Estimated by a model fitted to DFT

[estimated r²SCAN+rVV10] β-Co (100)/tetragonal Cr₅B₃ (112) stack: interfacial work of separation = 4.67 J/m²
[estimated r²SCAN+rVV10] hexagonal Hf₂S (0001)/orthorhombic CsS (010) stack (remark: this method failed a lab check: work of separation): interfacial work of separation = 1.77 J/m²
[estimated r²SCAN+rVV10] cubic ScPt (110)/fcc Cu (100) stack: interfacial work of separation = 2.91 J/m²
[estimated r²SCAN+rVV10] cubic SrTl (110)/orthorhombic PdSi (101) stack: interfacial work of separation = 1.95 J/m²
[estimated r²SCAN+rVV10] trigonal TiTe₂ (0001)/cubic BP (111)A stack (remark: this method failed a lab check: work of separation): interfacial work of separation = 0.6 J/m²
[estimated r²SCAN+rVV10] hexagonal NbSe₂ (0001)/rhombohedral ZrCl₂ (0001) stack (remark: this method failed a lab check: work of separation): interfacial work of separation = 0.37 J/m²
[estimated r²SCAN+rVV10] tetragonal NbP (101)/cubic LuMg (100) stack: interfacial work of separation = 3.69 J/m²
[estimated r²SCAN+rVV10] orthorhombic Zr₃AlN (021)/B1 MgO (100) stack (remark: this method failed a lab check: work of separation): interfacial work of separation = 1.21 J/m²
[estimated r²SCAN+rVV10] cubic NaCl (100)/cubic Cu₃VS₄ (100) stack: interfacial work of separation = 0.58 J/m²
[estimated r²SCAN+rVV10] monoclinic Ni₃Sn₄ (001)/cubic Ir (111) stack: interfacial work of separation = 3.53 J/m²
[estimated r²SCAN+rVV10] B2 NdCd (100)/L12-ordered CuAu₃ (110) stack: interfacial work of separation = 3.35 J/m²
[estimated r²SCAN+rVV10] B32 LiGa (110)/tetragonal AgGaS₂ (101) stack (remark: this method failed a lab check: work of separation): interfacial work of separation = 1.29 J/m²
[estimated r²SCAN+rVV10] hexagonal TaB₂ (101̄1)/cubic perovskite RbCaF₃ (100) stack (remark: this method failed a lab check: work of separation): interfacial work of separation = 0.96 J/m²
[estimated r²SCAN+rVV10] trigonal SrSb₂O₆ (101̄2)/tetragonal SnO (001) stack: interfacial work of separation = 0.74 J/m²
[estimated r²SCAN+rVV10] trigonal ZrTe₂ (0001)/tetragonal NbAs (001) stack: interfacial work of separation = 2.02 J/m²
[estimated r²SCAN+rVV10] hexagonal WC (101̄0)/rhombohedral Bi₄Te₃ (101̄1) stack (remark: this method failed a lab check: work of separation): interfacial work of separation = 1.35 J/m²